Learned estimates of DFT results for materials that may not exist

Task: estimate the ML-r²SCAN with HSE06's shift result for amorphous Si61Nb27Zr7Ti5 oxide (remark: a learned potential made the glass; this method failed a lab check).
Answer: predicted Tauc gap energy E_T 4.71 eV

Q: What does ML-HSE06 + SOC give for the Al0.0625Ga0.9375As/ZnS0.625Te0.375 heterojunction (substrate: GaAs(001)) (remark: this method failed a lab check)?
A: The valence-band offset (first layer minus the second layer) is 0.43 eV.

Q: What does ML-r2SCAN give for the Pt3Sn/6H-SiC(000-1) metal-semiconductor junction?
A: The γ_int is 0.02 J/m^2.

Task: estimate the ML-r2SCAN result for CaPd3Ti4O12 in Im-3.
Answer: predicted VBM–CBM gap 0.87 eV

Q: What does ML-r²SCAN with hybrid band edges give for a film of Tm0.7P0.3O1.8 on single-layer MoS2 (remark: a learned potential made the glass; this method failed a lab check; 4f levels left out)?
A: The conduction-edge offset (insulator minus the semiconductor) is 3.33 eV.

Q: What does ML-r2SCAN give for a dilute Ag solute in Al in Fm-3m?
A: The dissolution energy from the elemental solute is 0.21 eV.

Task: estimate the ML-r²SCAN+rVV10 result for the (331) surface of LuCu2In in Fm-3m.
Answer: surface energy σ 1.69 J/m^2

Q: What does ML-HSE06 give for La3 O1 Si2 in #2?
A: The predicted VBM–CBM gap is 0.00 eV.

Q: What does ML-r²SCAN+rVV10, from the Fermi surface give for cupric telluride (CuTe) in #225?
A: The average Drude plasma frequency is 7.96 eV.

Q: What does ML-r²SCAN+rVV10 give for rhombohedral RbDyO2(10-14) on top of hexagonal MoSe2(0001) (remark: this method failed a lab check)?
A: The work per unit area to separate the interface into two free surfaces is 0.38 J/m^2.

Task: estimate the ML-DD-RSH-CAM result for selenium on the rhodium site (Se_Rh) in Al2 Rh1 S3 Se2 in #2 (remark: further charges may be stable).
Answer: acceptor level (−1/0) above E_v 1.07 eV

Q: What does ML-r²SCAN with HSE06 band edges give for Ca5Sb3 on 4H-SiC(0001) (remark: this method failed a lab check)?
A: The electron injection barrier is 1.00 eV.

Q: What does ML-r²SCAN+rVV10 with HSE06 band edges give for Fm-3m Co2MnSi(111) on F-43m ZnTe(110) (remark: this method failed a lab check)?
A: The electron injection barrier is 0.98 eV.

Q: What does ML-r2SCAN give for the F1 Na5 O16 Pu4 Y4 (102) surface in #82?
A: The surface energy σ is 0.94 J/m^2.

Q: What does ML-r²SCAN+rVV10 give for C1 Cd1 Cl6 K1 Mo2 Rb1 in #2?
A: The m_e* is 3.5 m_e.

Task: estimate the ML-r²SCAN with HSE06 band edges result for the OsO2/ZnO(000-1) metal-semiconductor junction (remark: this method failed a lab check).
Answer: electron injection barrier 1.12 eV

Task: estimate the ML-r2SCAN result for a-SiO2/a-HfO2 (Co oxide layer, 3.6×10¹⁴ cations cm⁻²) (remark: a learned potential made the glass; this method failed a lab check; the HfO2 is largely crystalline).
Answer: ΔV_th -0.183 V

Task: estimate the ML-r²SCAN+rVV10 result for the (101) facet of K3ScSb2 (potassium scandium antimonide) in #72.
Answer: surface energy σ 0.37 J/m^2

Task: estimate the ML-r²SCAN+rVV10 result for melt-quenched amorphous Ni0.44Si0.56 (mass density 2.380 g cm⁻³) (remark: a learned potential made the glass).
Answer: Young's modulus 146 GPa

Q: What does ML-r2SCAN give for Au1 B16 Bi8 O48 Sc7 in #2 (remark: without LO-TO splitting)?
A: The top zone-centre optical mode is 1403 cm^-1.

Task: estimate the ML-r2SCAN result for the Zr/AlP(001) metal-semiconductor junction.
Answer: γ_int -0.99 J/m^2

Task: estimate the ML-r2SCAN result for Y3ZrCu2Si2 (yttrium zirconium copper silicide) in #25.
Answer: predicted VBM–CBM gap 0.00 eV

Task: estimate the ML-r²SCAN+rVV10 result for the Ag(001)/CaCO3(10−14) interface (remark: this method failed a lab check).
Answer: reversible work per unit area to separate the interface into two free surfaces 0.51 J/m^2

Task: estimate the ML-HSE06, on the structure from r²SCAN+U result for Co1 Ni1 O9 P2 Zn1 in #62.
Answer: electronic dielectric constant 4.16